Estimates from a network trained on simulations for real and hypothetical materials.

ML-r²SCAN run on monoclinic Nb₂₀C₁₉ (C2/m, #12) finished: shear modulus = 199 GPa
ML-r2SCAN+U run on trigonal FeRu₁₈O₄₀ (P3̄, #147) finished: shear modulus = 96 GPa
ML-r²SCAN run on orthorhombic Cd₃Ga₂As₂Se₂Te (Imm2, #44) finished: shear modulus = 23 GPa
ML-r²SCAN run on monoclinic V₃O₇ (C2/m, #12) finished: shear modulus = 54 GPa